Q: What does ML-DFT (r2SCAN) give for the (213) face of LiAg2VS4 (I-42m, no. 121)?
A: The IP is 5.85 eV.

Q: What does ML-DFT (r2SCAN) give for a-Nb49N33Si18 (remark: a learned potential made the glass)?
A: The formation energy is -0.68 eV atom⁻¹.